Machine-learning estimates, not calculations

When migration of the Se_O–V_O pair in HfO₂ (Pca2₁, #29) (polar orthorhombic, charge state 0) is calculated with surrogate r²SCAN, the migration barrier is 2.98 eV.